These calculated values have been blurred a little, so none is exact

α-Al2O3, C atom occupying an O site paired with N in place of one O atom by approximate HSE06 => binding energy for all-neutral constituents 2.62 eV
HfO2 (Pca21), one Mg atom in place of a host Hf atom in the first coordination shell of H at an interstitial site by approximate HSE06 (remark: the host may rearrange around Mg_Hf–H_i(+1); the host may rearrange around Mg_Hf(0)) => reaction energy gain for Mg_Hf(0) + H_i(+1) → Mg_Hf–H_i(+1) 0.74 eV
bulk hexagonal BN, complex of a Be_B substitution and Be substituting for B by approximate HSE06 => pair binding energy for a Fermi level at the valence band's top 0.16 eV
β-Ga2O3, Li on Ga's site next to S on O's site by approximate HSE06 => pair binding energy at total charge -2 0.21 eV
cassiterite (SnO2), Al on Sn's site next to F on O's site by approximate HSE06 => binding energy for E_F pinned at the valence band's top 0.66 eV
wurtzite ZnO, N at an O site paired with a V_Zn vacancy by approximate HSE06 (remark: N_O–v_Zn can rearrange into a lower defect) => reaction energy gain for N_O(+1) + v_Zn(0) → N_O–v_Zn(+1) 3.36 eV
ZB GaAs, Ga on the As sublattice with substitutional Te on the As site as its nearest neighbour by approximate HSE06 => binding energy (positive if they attract) (Ga_As(-2) + Te_As(+1) → Ga_As–Te_As(-1)) 0.26 eV
bixbyite Y2O3, interstitial H beside Al in place of one Y atom by approximate HSE06 => binding energy in the neutral charge state -0.12 eV
zircon-type ZrSiO4, vacancy on the O sublattice paired with a single O vacancy at nearest-neighbour distance by approximate HSE06 => complex binding energy, v_O(0) + v_O(0) → v_O–v_O(0) 0.33 eV
bixbyite In2O3, one Al atom in place of a host In atom paired with Hf substituting for In at nearest-neighbour distance by approximate HSE06 => pair binding energy for a Fermi level at the host's own trapped hole's level -0.28 eV
wurtzite AlN (P63mc), substitutional C on the N site adjacent to a single H interstitial by approximate HSE06 => complex binding energy for total charge +1 0.95 eV
β-Si3N4 (P63/m), B-on-Si substitution and Ge substituting for Si on neighbouring sites by approximate HSE06 => binding energy (positive if they attract) (B_Si(-1) + Ge_Si(0) → B_Si–Ge_Si(-1)) 0.16 eV
diamond cubic Si, Pt on the Si sublattice directly beside C at a site normally held by Si by approximate HSE06 => binding energy (Fermi level at the conduction band's bottom) 0.35 eV
HfZrO4 (Pc), nearest-neighbour pair of La on the Zr sublattice and La occupying one Zr site, an ordered alloy by approximate HSE06 (remark: La_Zr–La_Zr(0) has rearranged away from the named sites; the host may rearrange around La_Zr–La_Zr(0)) => binding energy of the neutral pair 0.99 eV
rutile GeO2 (P42/mnm), substitutional Al on the Ge site as a nearest neighbour of As at a site normally held by Ge by approximate HSE06 => equilibrium binding energy at the conduction band's bottom 0.1 eV
bulk 2H-WSe2, Nb-on-W substitution directly beside a vacancy on the W sublattice by approximate HSE06 => binding energy (positive if they attract) (Nb_W(-1) + v_W(-1) → Nb_W–v_W(-2)) 0.41 eV